Surrogate-model predictions

1. P-3m1 CaCd2Sb2(0001) on R-3m RbYS2(10-14): ML-estimated r2SCAN+rVV10 W_sep 0.65 J m⁻²
2. hexagonal AlB2 (0001)/monoclinic Ga4GeO8 (20-1) interface: ML-estimated r2SCAN+rVV10 (remark: this method failed a lab check: work of separation) W_sep 0.96 J m⁻²
3. W (100) (Im-3m)/hexagonal Ti5Si3 (10-10) interface: ML-estimated r2SCAN+rVV10 W_sep 5.08 J m⁻²
4. Fm-3m Al(110) on P6/mmm ScB2(0001): ML-estimated r2SCAN+rVV10 W_sep 3.71 J m⁻²
5. cubic V3Sn (100)/tetragonal TbVO4 (110) interface: ML-estimated r2SCAN+rVV10 (remark: this method failed a lab check: work of separation) W_sep 2.15 J m⁻²
6. orthorhombic ZrPtGe (001)/hexagonal TaS2 (0001) interface: ML-estimated r2SCAN+rVV10 W_sep 1.35 J m⁻²
7. trigonal PtTe2 (0001)/cubic LaRu2 (111) interface: ML-estimated r2SCAN+rVV10 W_sep 1.78 J m⁻²
8. Fd-3m Ge(110) on Pm-3m Rb3AuO(110): ML-estimated r2SCAN+rVV10 W_sep 0.66 J m⁻²
9. Fm-3m Cu(100) on C2/m In2Ge2O7(110): ML-estimated r2SCAN+rVV10 (remark: this method failed a lab check: work of separation) W_sep 1.51 J m⁻²
10. Be(0001) on B-ended Mo2B(001) (CuAl2 structure): ML-estimated r2SCAN+rVV10 (remark: this method has passed no lab check, and failed one on pairs that react) W_sep 3.74 J m⁻²
11. cubic Co2MnSi (110)/cubic ScPt (110) interface: ML-estimated r2SCAN+rVV10 W_sep 3.35 J m⁻²
12. hexagonal AlB2 (0001)/monoclinic Ni3Sn4 (100) interface: ML-estimated r2SCAN+rVV10 W_sep 2.92 J m⁻²